PbTi3O7(001) [P21/m]/HfO2(110) [Fm-3m] by ML-r2SCAN+rVV10 with HSE06 band edges => valence band lineup (PbTi3O7 measured from HfO2) 0.63 eV
R-3m Bi2GeTe4(0001) on F-43m InP(110), fit 3 by ML-r2SCAN+rVV10 with HSE06 band edges => valence band lineup (Bi2GeTe4 measured from InP) 0.08 eV
Cs2HgO2(001) [I4/mmm]/GdScO3(001) [Pnma] by ML-r2SCAN+rVV10 with HSE06 band edges (remark: 4f levels left out) => valence band lineup (Cs2HgO2 measured from GdScO3) 0.50 eV
KBr(100) [Fm-3m]/LuPO4(110) [I41/amd], coincidence cell 2 by ML-r2SCAN+rVV10 with HSE06 band edges => valence band lineup (KBr measured from LuPO4) 1.58 eV